Estimates for ideal, clean interfaces

| Crystal | Method | Remark | Work of separation [J/m²] |
|---|---|---|---|
| SrSn(001) [Cmcm]/CdSnP2(110) [I-42d] stack | ML-predicted r2SCAN+rVV10 | this method failed a lab check: work of separation | 1 |
| Ho(10-10) [P6_3/mmc]/Zr(10-11) [P6_3/mmc] stack | ML-predicted r2SCAN+rVV10 | - | 2.9 |
| Ru(0001) [P6_3/mmc]/PtSi(011) [Pnma] stack | ML-predicted r2SCAN+rVV10 | - | 3.7 |
| TaN(10-11) [P-6m2]/Pb(111) [Fm-3m] stack | ML-predicted r2SCAN+rVV10 | - | 2.4 |
| Fm-3m Ni(100) on P-3m1 CaMg2N2(0001) | ML-predicted r2SCAN+rVV10 | this method failed a lab check: work of separation | 1.5 |
| CaWO4(112) [I4_1/a]/K2PtS2(001) [Immm] stack | ML-predicted r2SCAN+rVV10 | - | 0.4 |
| P63/mcm Hf5Ge3(10-10) on F-43m ScPtSb(110) | ML-predicted r2SCAN+rVV10 | this method failed a lab check: work of separation | 3.1 |
| Sc2O2S(0001) [P6_3/mmc]/RhF3(0001) [R-3c] stack | ML-predicted r2SCAN+rVV10 | - | 1.5 |
| PdCu3(110) [Pm-3m]/RuAl(110) [Pm-3m] stack | ML-predicted r2SCAN+rVV10 | - | 3.5 |
| KYS2(10-14) [R-3m]/SrZrO3(101) [Pnma] stack | ML-predicted r2SCAN+rVV10 | - | 1.6 |
| Im-3m Nb(110) on P42/mnm MoO2(100) | ML-predicted r2SCAN+rVV10 | - | 3.3 |
| ZrMo2(100) [Fd-3m]/BaSrTi2O6(110) [I4mm] [perovskite (100)] stack | ML-predicted r2SCAN+rVV10 | this method failed a lab check: work of separation | 3.2 |
| Pm-3m YPt3(100) on Pa-3 PtAs2(100) | ML-predicted r2SCAN+rVV10 | this method failed a lab check: work of separation | 3 |
| NdB6(111) [Pm-3m]/ZnTiO3(0001) [R-3] stack | ML-predicted r2SCAN+rVV10 | this method failed a lab check: work of separation | 1.2 |
| I41/amd YSi2(001) on Pmmn Ag3Sn(100) | ML-predicted r2SCAN+rVV10 | - | 1.6 |
| SrMg2Sb2(0001) [P-3m1]/PbF2(110) [Fm-3m] stack | ML-predicted r2SCAN+rVV10 | - | 1 |
| P42/mnm MoO2(001) on R-3m MgCN2(01-12) | ML-predicted r2SCAN+rVV10 | this method failed a lab check: work of separation | 1.1 |
| Li(110) [Im-3m]/SrNb4O6(001) [P4/mmm] stack | ML-predicted r2SCAN+rVV10 | - | 1.7 |
| W(100) [Im-3m]/PbF4(001) [I4/mmm] stack | ML-predicted r2SCAN+rVV10 | this method failed a lab check: work of separation | 6.3 |
| MnPd(110) [P4/mmm]/Ir3Si(110) [I4/mcm] stack | ML-predicted r2SCAN+rVV10 | - | 4.7 |
| BP(110) [F-43m]/KAs(001) [P2_12_12_1] stack | ML-predicted r2SCAN+rVV10 | - | 0.5 |
| Zn2V2O7(110) [C2/m]/Ca2ZnN2(110) [I4/mmm] stack | ML-predicted r2SCAN+rVV10 | - | 1.1 |
| TaC(100) [Fm-3m]/BaF2(110) [Fm-3m] stack | ML-predicted r2SCAN+rVV10 | this method failed a lab check: work of separation | 0.7 |
| BiOI(001) [P4/nmm]/Rb2SnCl6(110) [Fm-3m] stack | ML-predicted r2SCAN+rVV10 | - | 0.1 |
| CaAg(001) [Cmcm]/CdS(100) [F-43m] stack | ML-predicted r2SCAN+rVV10 | this method failed a lab check: work of separation | 1.7 |
| YPd3(110) [Pm-3m]/LiZnP(110) [F-43m] stack | ML-predicted r2SCAN+rVV10 | this method failed a lab check: work of separation | 2.5 |
| LaPd3(110) [Pm-3m]/V2AlC(10-10) [P6_3/mmc] stack | ML-predicted r2SCAN+rVV10 | - | 2.9 |
| Sc2C(0001) [P-3m1]/Ti4O5(101) [I4/m] stack | ML-predicted r2SCAN+rVV10 | - | 2.7 |
| TiN(100) [Fm-3m]/PbZrO3(011) [Pbam] stack | ML-predicted r2SCAN+rVV10 | this method failed a lab check: work of separation | 1 |
| TaP(103) [I4_1md]/Sr2NBr(10-14) [R-3m] stack | ML-predicted r2SCAN+rVV10 | this method failed a lab check: work of separation | 1 |
| CrB(010) [Cmcm]/Co2B(110) [I4/mcm] stack | ML-predicted r2SCAN+rVV10 | - | 5.6 |
| Mo3Si(100) [Pm-3n]/Pd7Se2(001) [P2_1/c] stack | ML-predicted r2SCAN+rVV10 | - | 4.1 |